Read every value below as a machine-learned estimate of what the stated method would give, not as a calculation or measurement. Some random noise has been added.

Modelling a complex of a substitutional Al impurity at the W site and a substitutional Mg impurity at the W site (Al_W–Mg_W) in 2H-WSe2 (P63/mmc) with estimated HSE06, one finds that the pairing energy (neutral defects, isolated defects minus complex) is 1.07 eV.
The binding energy (energy released when two neutral defects form a neutral pair) obtained with estimated HSE06 for the Ag adatom captured by a vacant Se site in monolayer WSe₂ is 2.74 eV.
The estimated HSE06 prediction for the pair binding energy (energy cost of separating the pair) for neutral defects of the B-Zr pair (B_i–Zr_La) in rhombohedral lanthanum aluminium oxide is about 2.60 eV.
Estimated HSE06 Eb (neutral defects, positive = bound) for the Cr–vacancy complex (Cr(Al)–V(Al)) in aluminium arsenide: 0.57 eV.
Within the estimated HSE06 approximation, the binding energy E_b for neutral defects (energy cost of separating the pair) for the F–vacancy complex (F_i–V_In) in zincblende InP (F-43m) takes the value 1.18 eV.
We consider Au on Al's site next to Co on Al's site in theta-Al2O3 (C2/m), for which the estimated HSE06 complex binding energy (positive = bound) for neutral pair from neutral constituents is 0.68 eV.
The estimated HSE06 prediction for the pairing energy for neutral pair from neutral constituents (positive if bound) of a nearest-neighbor Bi$_{O}$–In$_{N}$ pair in Si$_{2}$N$_{2}$O (disilicon dinitride oxide) (Cmc2$_{1}$) is 1.8 eV.
